Surrogate-model predictions

apatite Ca5P3O12F(0001) with a CsCl-type TmTl(111) overlayer
functional: surrogate r2SCAN+rVV10
remark: this method failed a lab check: work of separation
work of separation (WoS): 1.35 J m⁻²

cubic ZrC(100) with a tetragonal Sn(101) overlayer
functional: surrogate r2SCAN+rVV10
work of separation (WoS): 1.81 J m⁻²